{"compound": "ScAlIn14N16", "space_group": "P3m1", "method": "ML-hybrid DFT (HSE06)", "electronic contribution to the dielectric constant": 6.50}
{"compound": "RaGeO3", "space_group": "P4mm", "method": "ML-DFT (r2SCAN)", "high-frequency dielectric constant ε∞ (r2SCAN)": 4.01}
{"compound": "lithium perrhenate", "space_group": "Cmcm", "method": "ML-r2SCANh", "electronic contribution to the dielectric constant": 2.78}
{"compound": "Li8Po3Se", "space_group": "C2/c", "method": "ML-DFT (r2SCAN)", "electronic contribution to the dielectric constant": 5.33}
{"compound": "Gd2Ti2O5Se2", "space_group": "I4/mmm", "method": "ML-DFT (r2SCAN)", "high-frequency dielectric constant ε∞ (r2SCAN)": 6.91}
{"compound": "C17H17N3O3", "space_group": "P-1", "method": "ML-hybrid DFT (HSE06)", "electronic contribution to the dielectric constant": 2.99}
{"compound": "Ca3Ti3In6SiO20", "space_group": "Ia-3d", "method": "ML-r2SCANh", "electronic contribution to the dielectric constant": 4.03}
{"compound": "KBiGeO4", "space_group": "P2_1/m", "method": "ML-DFT (r2SCAN)", "electronic contribution to the dielectric constant": 3.45}
{"compound": "Ba2MnTe3", "space_group": "Pnma", "method": "ML-r2SCAN+rVV10 and HSE06", "electronic contribution to the dielectric constant": 6.10}
{"compound": "sodium nitrate", "space_group": "Pnma", "method": "ML-r2SCANh", "electronic contribution to the dielectric constant": 2.14}
{"compound": "SrSiTeO6", "space_group": "P312", "method": "ML-DFT (r2SCAN)", "electronic contribution to the dielectric constant": 3.12}
{"compound": "ScC3N5", "space_group": "Imm2", "method": "ML-hybrid DFT (HSE06)", "electronic contribution to the dielectric constant": 4.10}
{"compound": "Sr2NbInSe4O2", "space_group": "P3", "method": "ML-hybrid DFT (HSE06)", "electronic contribution to the dielectric constant": 6.23}
{"compound": "Ba2AlCu2PO8", "space_group": "P-1", "method": "ML-DFT (r2SCAN)", "high-frequency dielectric constant ε∞ (r2SCAN)": 3.48}
{"compound": "NaNiAsO4", "space_group": "R-3", "method": "ML-r2SCAN+U and PBEsol+U", "electronic contribution to the dielectric constant": 3.27}
{"compound": "Na3Nd2AlSi2PbSe11", "space_group": "P-1", "method": "ML-DFT (r2SCAN)", "high-frequency dielectric constant ε∞ (r2SCAN)": 6.08}